{"compound": "MoO2 (100) (P42/mnm)/Ba3V2O8 (0001) (R-3m)", "method": "ML-r2SCAN+rVV10 with HSE06 band edges", "remark": "this method failed a lab check", "n-type barrier height [eV]": 4.44}
{"compound": "a-IGZO (In:Ga:Zn = 47:27:26)", "method": "ML-r2SCAN+rVV10", "remark": "a learned potential made the glass", "mass density (ρ) [g/cm^3]": 6.18}
{"compound": "Ca2Zn3Ge9P10", "space_group": "P3c1, No. 158", "method": "ML-DFT (r2SCAN)", "estimated electronic band gap [eV]": 0.37}
{"compound": "crystalline W3Ru gate electrode on amorphous ZrO2", "method": "ML-DFT (r2SCAN)", "remark": "a learned potential made the glass; this method failed a lab check", "effective workfunction Φ_eff [eV]": 4.12}
{"compound": "AlTeBr", "space_group": "Pnnm, No. 58", "method": "ML-r2SCAN+rVV10", "CBM effective mass [m₀]": 0.51}
{"compound": "VN (100) (Fm-3m)/InGaN2 (110) (Pmc21) [wurtzite (10-10)]", "method": "ML-r2SCAN+rVV10 with HSE06 band edges", "remark": "this method failed a lab check", "n-type barrier height [eV]": -0.21}
{"compound": "Cu (001)–SiO2 (101) (α-cristobalite type) interface", "method": "ML-r2SCAN+rVV10 with HSE06 band edges", "n-type barrier height [eV]": 3.66}
{"compound": "C14H8CuN6Te2", "space_group": "P-1, No. 2", "method": "ML-r2SCAN+rVV10", "bulk modulus [GPa]": 14.0}